Q: What does ML-r²SCAN+rVV10 give for a rhombohedral As (0001)/orthorhombic Sc2Se3 (001) junction (remark: this method failed a lab check)?
A: The W_sep is 0.36 J/m².

Q: What does ML-r²SCAN+rVV10 give for an orthorhombic Sb2S3 (100)/orthorhombic V2MoO8 (100) junction (remark: this method failed a lab check)?
A: The W_sep is 0.48 J/m².

Task: estimate the ML-r²SCAN+rVV10 result for a cubic TiRu (111)/Si (111) (Fm-3m) junction (remark: this method failed a lab check).
Answer: W_sep 4.33 J/m²

Q: What does ML-r²SCAN+rVV10 give for I-42d MgGeAs2(100) on F-43m InP(110) (remark: this method failed a lab check)?
A: The W_sep is 1.09 J/m².

Task: estimate the ML-r²SCAN+rVV10 result for a tetragonal Ti5Si4 (001)/cubic TiN (100) junction, lattice match 2 (remark: this method failed a lab check).
Answer: W_sep 2.30 J/m²

Task: estimate the ML-r²SCAN+rVV10 result for I41md TaP(101) on P4mm BaTiO3(210), fit 2 (remark: this method failed a lab check).
Answer: W_sep 1.74 J/m²

Q: What does ML-r²SCAN+rVV10 give for P213 PdGa(111) on R-3m RbNdS2(0001) (remark: this method failed a lab check)?
A: The W_sep is 0.41 J/m².

Q: What does ML-r²SCAN+rVV10 give for a cubic LaPb3 (100)/cubic SrO (100) junction (remark: this method failed a lab check)?
A: The W_sep is 0.80 J/m².

Task: estimate the ML-r²SCAN+rVV10 result for a trigonal AgScSe2 (0001)/monoclinic LuNbO4 (22-1) junction (remark: this method failed a lab check).
Answer: W_sep 0.74 J/m²

Task: estimate the ML-r²SCAN+rVV10 result for a rhombohedral LaAlO3 (01-12)/hexagonal MoSe2 (0001) junction (remark: this method failed a lab check).
Answer: W_sep 0.45 J/m²

Q: What does ML-r²SCAN+rVV10 give for a rhombohedral RbSmS2 (0001)/trigonal BaMg2Bi2 (0001) junction, lattice match 2 (remark: this method failed a lab check)?
A: The W_sep is 0.17 J/m².

Q: What does ML-r²SCAN+rVV10 give for a cubic TmMg (111)/tetragonal NbAs (001) junction, lattice match 4 (remark: this method failed a lab check)?
A: The W_sep is 3.43 J/m².

Task: estimate the ML-r²SCAN+rVV10 result for a cubic Pt (110)/orthorhombic GeSe (100) junction (remark: this method failed a lab check).
Answer: W_sep 2.48 J/m²

Task: estimate the ML-r²SCAN+rVV10 result for P21/c As2Se3(010) on I-42d MgSiAs2(100) (remark: this method failed a lab check).
Answer: W_sep 0.59 J/m²

Task: estimate the ML-r²SCAN+rVV10 result for a tetragonal In (001)/hexagonal Pt2Ge (10-11) junction, lattice match 2 (remark: this method failed a lab check).
Answer: W_sep 2.35 J/m²

Task: estimate the ML-r²SCAN+rVV10 result for Pm-3m ZrRu(110) on Ia-3d Y3Al5O12(100) (remark: this method failed a lab check).
Answer: W_sep 1.81 J/m²

Task: estimate the ML-r²SCAN+rVV10 result for a hexagonal Ti2AlN (0001)/hexagonal CaTa4O11 (10-12) junction (remark: this method failed a lab check).
Answer: W_sep 2.80 J/m²

Q: What does ML-r²SCAN+rVV10 give for Cmcm V2B3(010) on Pnma GaO2H(100) (remark: this method failed a lab check)?
A: The W_sep is 2.14 J/m².

Task: estimate the ML-r²SCAN+rVV10 result for a cubic KCl (110)/rhombohedral YOF (0001) junction (remark: this method failed a lab check).
Answer: W_sep 0.30 J/m²

Task: estimate the ML-r²SCAN+rVV10 result for P63/mmc Ti2AlC(0001) on R-3m CuAlO2(01-12) (remark: this method failed a lab check).
Answer: W_sep 2.83 J/m²

Task: estimate the ML-r²SCAN+rVV10 result for P43212 Y2Ge2O7(100) on F-43m ZnTe(110) (remark: this method failed a lab check).
Answer: W_sep 0.67 J/m²

Task: estimate the ML-r²SCAN+rVV10 result for an orthorhombic Sr2SnS4 (100)/cubic NaCl (100) junction, lattice match 2 (remark: this method failed a lab check).
Answer: W_sep 0.36 J/m²

Q: What does ML-r²SCAN+rVV10 give for Fm-3m Pd(111) on Fm-3m SrO(100) (remark: this method failed a lab check)?
A: The W_sep is 1.12 J/m².

Q: What does ML-r²SCAN+rVV10 give for a tetragonal AlInP2 (100) [zincblende (110)]/rhombohedral NaYS2 (10-14) junction, lattice match 2 (remark: this method failed a lab check)?
A: The W_sep is 0.71 J/m².